Estimated by a model fitted to DFT

Zr(0001) on HfO2(111) (baddeleyite structure) | estimated r2SCAN+rVV10 (remark: this method failed a lab check: a work of adhesion's change between two substrates) | ideal work of separation (W_sep): 2.1 J/m2